## GeAsS (space group Pbca)
ML-r2SCAN meta-GGA results
predicted volume deformation potential of the minimum direct band gap: 0.8 eV